Estimated by a model fitted to DFT

Crystal, Method, Remark, Interface separation energy [J m-2]
PtS(101) [P42/mmc] covered by TiB(001) [Pnma], estimated r²SCAN+rVV10, this method failed a lab check: work of separation, 3.3
Ag(110) [Fm-3m] covered by CoSn2(110) [I4/mcm], estimated r²SCAN+rVV10, -, 1.8